# Learned estimates of DFT results (not first-principles results)

Y6SbB3S2 (C2/m) by ML-r2SCAN meta-GGA → reflectivity (633 nm) 36.9 %
Y2RuPd (Fm-3m) by ML-r2SCAN meta-GGA → reflectivity (633 nm) 56.6 %
Pd4IrGa5 (P4/mmm) by ML-r2SCAN meta-GGA → reflectivity (633 nm) 54.7 %
SrCu2Mg10 (R3) by ML-r2SCAN meta-GGA → reflectivity (633 nm) 79.7 %
SrCr3Pt2 (P6/mmm) by ML-r2SCAN meta-GGA → reflectivity (633 nm) 52.8 %
Dy2In5Ga (Amm2) by ML-r2SCAN meta-GGA → reflectivity (633 nm) 70.4 %
Y2Zn3PtGa4 (Imm2) by ML-r2SCAN meta-GGA → reflectivity (633 nm) 56.9 %
Ti21Te7W9C8 (Pmmn) by ML-r2SCAN meta-GGA → reflectivity (633 nm) 51.7 %
Pt2AuGa4 (R-3m) by ML-r2SCAN meta-GGA → reflectivity (633 nm) 68.1 %
Ba3Mg3PtZr2 (P-62m) by ML-r2SCAN meta-GGA → reflectivity (633 nm) 57.1 %
La4Rh3Au (Immm) by ML-r2SCAN meta-GGA → reflectivity (633 nm) 54.0 %
InRh5S8 (F-43m) by ML-r2SCAN meta-GGA → reflectivity (633 nm) 42.8 %
Ti4C2TeAs (P-6m2) by ML-r2SCAN meta-GGA → reflectivity (633 nm) 48.5 %
TiMn2 (P-3m1) by ML-r2SCAN meta-GGA → reflectivity (633 nm) 55.7 %
NbCoB3 (Cmcm) by ML-r2SCAN meta-GGA → reflectivity (633 nm) 56.3 %
AcZnGe (P-6m2) by ML-r2SCAN meta-GGA → reflectivity (633 nm) 46.1 %
Y5Zn2Sn (I4/mcm) by ML-r2SCAN meta-GGA → reflectivity (633 nm) 53.5 %
Mn3Pt2Ga3 (F222) by ML-r2SCAN meta-GGA → reflectivity (633 nm) 54.5 %
NiPt2Zn (I-4m2) by ML-r2SCAN meta-GGA → reflectivity (633 nm) 62.4 %
NbCo5 (Cmmm) by ML-r2SCAN meta-GGA → reflectivity (633 nm) 60.7 %
V2MnRhIr2Ni2 (Pmmm) by ML-r2SCAN meta-GGA → reflectivity (633 nm) 66.9 %
La2HfScGe3PRu4 (P3) by ML-r2SCAN meta-GGA → reflectivity (633 nm) 48.7 %
Y4AlCBi (Cmcm) by ML-r2SCAN meta-GGA → reflectivity (633 nm) 43.7 %
Y2PtAl3 (Pmm2) by ML-r2SCAN meta-GGA → reflectivity (633 nm) 57.5 %